Estimated by a model fitted to DFT

Crystal  Theory  Remark  Work of separation (WoS) [J m⁻²]
film of hexagonal Ti(0001) on cubic Cu$_3$Au(100)  ML-estimated r²SCAN+rVV10  -  4.3
Pnma Ru4Si3(010) on P3121 GeO2(10-10)  ML-estimated r²SCAN+rVV10  this method failed a lab check: work of separation  2.5
film of hexagonal AuSn(0001) on tetragonal Pt$_2$Si(100)  ML-estimated r²SCAN+rVV10  -  2.2
Pnma SrRuO3(010) on Fm-3m BaTe(100)  ML-estimated r²SCAN+rVV10  this method failed a lab check: work of separation  1
film of orthorhombic ScSi(111) on orthorhombic perovskite YScO$_3$(100)  ML-estimated r²SCAN+rVV10  this method failed a lab check: work of separation  1.5
film of cubic NdSe(100) on tetragonal ZrS(001)  ML-estimated r²SCAN+rVV10  -  0.9
film of face-centered cubic Pd(100) on hexagonal Hf$_5$Al$_3$N(10$\bar{1}$0)  ML-estimated r²SCAN+rVV10  -  5.3
film of cubic CaSe(100) on trigonal CaZn$_2$P$_2$(0001)  ML-estimated r²SCAN+rVV10  -  0.6
P63/mmc AlTi4N3(0001) on R-3m CaGa2As2(10-14)  ML-estimated r²SCAN+rVV10  this method failed a lab check: work of separation  2.5
film of tetragonal Ta$_3$B$_2$(110) on hexagonal TaS$_2$(0001)  ML-estimated r²SCAN+rVV10  -  2.9
P63/mmc Sm(0001) on P4/mmm TiAl(110)  ML-estimated r²SCAN+rVV10  -  2.5
film of hexagonal YSi$_2$(10$\bar{1}$1) on ε-Ni$_3$N(0001)  ML-estimated r²SCAN+rVV10  -  3.5